Estimates, from a fitted model

For each compound: ML-estimated atomic volume Ω [Å³]; ML-estimated formation enthalpy [eV/atom]
MgUCo [Pnma] | 18.63, -0.11
ErPo3O [Pm-3m] | 27.6, -1.07
UZn3O6 | 12.29, -2.38
EuTh0.06C5.94N9 | 14.37, 0.00
DyUInPd3 | 20.2, -0.73
At2Br [C2] | 40.4, -0.12
UP2Pb1.3Zn0.7O10 [P-1] | 13.89, -2.51
KAcF4 | 17.28, -4.04